Q: What does ML-r2SCAN+U give for Cr<sub>5</sub>Rb<sub>6</sub>Cs<sub>9</sub>F<sub>30</sub> (P312)?
A: The modulus of rigidity is 12 GPa.

Task: estimate the ML-r2SCAN with HSE06 band edges result for a Sr-site vacancy in Ga<sub>2</sub>SrO<sub>6</sub> (Cmce) (in the growth that favours it most) (remark: further charges may be stable).
Answer: defect formation energy with E<sub>F</sub> halfway between the VBM and CBM 1.6 eV